EuNCuGe2 (space group No. 119) by ML-r²SCAN -> states at the Fermi level 0.385 per eV per atom